BaPb(AsO4)2 (C2/m), (11-2) surface | ML-r2SCAN | surface energy γ 0.55 J/m²
Ba10Sr5S3O12 (Immm), (010) surface | ML-r2SCAN+rVV10 | surface energy γ 0.55 J/m²
Sr2Ca11Ga12Co3 (P-6m2), (0001) surface | ML-r2SCAN | surface energy γ 0.65 J/m²
AlGe2As (Pmm2), (132) slab | ML-r2SCAN | surface energy γ 0.96 J/m²